These notes report only estimates from a machine-learned model of what the named methods would give, not calculations or measurements. Some random noise has been added.

The defect-pair binding energy (all species neutral, positive for attraction) that ML-estimated HSE06 assigns to the Ru_Si substitutional defect and the Sc_i defect in adjacent positions in the 3C-SiC lattice is about 3.78 eV.
For the Pd(001)/rutile-type RuO2(101) junction incorporating S at a dose of 3.4e14 cm^-2 (remark: not checked against measurements), the separation energy per unit area (after relaxation, impurity kept on the side that minimizes the energy) at the ML-estimated r2SCAN level of theory is about 0.76 J/m2.
For the work of separation (relaxed, with the impurity staying on whichever surface gives the lower energy) of an overlayer of Ag(111) on rutile-type IrO2(100) with F at 2.8 atoms per nm² at the buried interface (remark: this method has passed no lab check, and failed one on pairs that react), ML-estimated r2SCAN+rVV10 yields 2.06 J/m².
As for a defect pair in SiGe, ordered as zinc blende (the real alloy is random) with the Sr-on-Si substitution next to an extra Fe atom between lattice sites, the pair stabilization energy (energy saved by combining two neutral defects into a neutral complex) with ML-estimated HSE06 comes out at about 1.88 eV.
The ML-estimated r2SCAN segregation energy (negative when the best interface site is more stable than a site inside the semiconductor) for substitutional P on the Si site at the plane of contact between TiIr (relaxed from COD 1523519) and Si(110) (remark: an idealized interface) is -0.9 eV.
Result for a layer of Ir(001) on a substrate of LiYF4(112) (scheelite structure) with 2.1 C atoms per square nanometre sandwiched between them (remark: this method failed a lab check: a work of adhesion's change between two substrates), ML-estimated r2SCAN+rVV10 level, relaxed interfacial work of separation: about 0.4 J/m².
Note on Sn on a host lattice site at the interface of ScRu on Ge(001) (remark: an idealized interface): dopant segregation energy with ML-estimated r2SCAN is about -0.23 eV.
The table lists the ML-estimated r2SCAN+rVV10 work of separation after relaxation for Pb(111) on Pb-ended PbTiO3(100) (tetragonal perovskite structure) with 8.6 atoms of H per square nanometre between them (remark: this method failed a lab check: a work of adhesion's change between two substrates) as 0.5 J/m².
Entry for Na occupying one Ge site paired with the Sr_Ge substitutional defect at nearest-neighbour distance in germanium: ML-estimated HSE06 pair binding energy (energy of the isolated neutral defects minus that of the neutral pair) = 2.82 eV.
Our ML-estimated HSE06 estimate of the binding energy for an added W atom on top of the layer and the Te-on-S substitution in adjacent positions in the monolayer MoS2 lattice (remark: all defects neutral) is -1.4 eV.
Going by ML-estimated r2SCAN, the dopant segregation energy (positive if the dopant prefers the semiconductor interior to every interface site) for one Ta atom in an interstitial position at the interface between YGa2 (relaxed from COD 1523117) and SiGe(110) (remark: an idealized interface) should be about -1.5 eV.
The binding energy (energy released when two neutral defects form a neutral pair) that ML-estimated HSE06 assigns to the nearest-neighbour pair of Sn occupying one Ge site and a substitutional Ag atom in germanium is 0.07 eV.
When Ca on a host lattice site and a substitutional Ca atom side by side in Ge is treated with ML-estimated HSE06, the pair dissociation energy (energy needed to split the neutral pair into isolated neutral defects) is 2.6 eV.
According to ML-estimated r2SCAN, the work of adhesion (energy per area to part the interface into relaxed surfaces, leaving the impurity where the energy is lower) for an interface holding N at a dose of 4.3e14 cm^-2 between Ir(111) and delafossite-type PtCoO2(11-20) (remark: not checked against measurements) equals 1.37 J/m2.
If you need the binding energy for C with substitutional In sitting right next to interstitial Zn (remark: all defects neutral), ML-estimated HSE06 gives 4.6 eV.
For the neutral binding energy (referenced to the two isolated neutral defects, positive if pairing is favoured) for a defect pair in ZnSe with the Bi-on-Se substitution next to an interstitial O atom, the ML-estimated HSE06 value is 1.80 eV.
System: a single Fe interstitial paired with Fe occupying one Si site at nearest-neighbour distance in SiGe, ordered as zinc blende (the real alloy is random); functional: ML-estimated HSE06; pair binding energy (neutral charge states, negative if unbound): 1.8 eV.
